Output of a DFT surrogate for known or invented materials (not simulated directly):

BaGaGeAu3S6 [C2]; ML-r2SCAN; electron effective mass along c 0.44 m₀
EuPt2Ge2 [P4/nmm]; ML-r2SCAN; cohesive energy including spin-orbit coupling 4.91 eV atom⁻¹